# A fitted model's guesses for materials that may not exist

Crystal	Space group	Functional	Reflectance R (hν < Eg)
MoSeO	P-6m2	ML-HSE06	0.294
Er2Mn2O7	Fd-3m	ML-HSE06	0.178
thortveitite-type cadmium pyrovanadate	-	ML-r²SCAN	0.123
BiAs3S6	P21/m	ML-r2SCAN and r2SCAN+rVV10	0.304
MgAl26As26Te	F-43m	ML-r²SCAN	0.229
Sr3Bi4O9	P21/m	ML-HSE06	0.119
BeOCl	Pmmn	ML-HSE06	0.0589
InScAsP	R3m	ML-r2SCAN and r2SCAN+rVV10	0.298
Al2In6Se3S9	P-3m1	ML-HSE06	0.184
Ca4BiPTe	Cmcm	ML-HSE06	0.221
Sc2Sn2O7	Fd-3m	ML-r2SCAN and HSE06	0.114
FeCuPt2O6	Cmmm	ML-r2SCAN+U and HSE06	0.210
cupric tungstate	I41/a	ML-r²SCAN	0.176
Cs2NiPb2	Cmcm	ML-r2SCAN and r2SCAN+rVV10	0.276
Fr2LiTlF6	Fm-3m	ML-r²SCAN	0.0549
HfTl4In6Te4Se9	P21	ML-r2SCAN and r2SCAN+rVV10	0.235
CaY4S7	Cm	ML-r2SCAN and r2SCAN+rVV10	0.180
Co4B6O13	I-43m	ML-r2SCAN and PBEsol+U	0.095
Cu6NbVS8	P-4m2	ML-HSE06	0.166
SrCaHf2O6	Pmc21	ML-HSE06	0.107
ScWF6	R-3	ML-HSE06	0.0443
K3VO4	Imm2	ML-HSE06	0.0513
CdCa(SO4)2	P-3m1	ML-HSE06	0.0509
AgErCl4	P2/c	ML-HSE06	0.077
FrMgF3	Pm-3m	ML-r2SCAN+U and HSE06	0.0446
YAg2BiO2Se2	P4mm	ML-HSE06	0.235
Na3Cu(CN)4	R3c	ML-r²SCAN	0.0549
MgPtF6	R-3	ML-HSE06	0.0479
CaLu2WO7	P21/c	ML-r²SCAN	0.126
LaMnF6	R-3	ML-HSE06	0.0407
Fr2KNiF6	I4/mmm	ML-HSE06	0.0470
CuBi5As13O29	P1	ML-HSE06	0.115